Approximate values from a learned model for known or invented materials (not simulated directly):

Calculations on the Zn0.5625Hg0.4375Te/AlSb0.6875As0.3125 heterojunction on CdS0.5Te0.5(001) with ML-HSE06+SOC (remark: this method failed a lab check) yield a conduction-band edge of AlAs0.3125Sb0.6875 above that of Hg0.4375Zn0.5625Te of 0.44 eV.